Estimates for ideal, clean interfaces

Zr3GeO8(101) covered by La2O2S(01-11) by estimated r2SCAN+rVV10 -> work of separation 1.07 J/m²
AgCoO2(0001) covered by YZn(100) by estimated r2SCAN+rVV10 (remark: this method failed a lab check: work of separation) -> work of separation 3.46 J/m²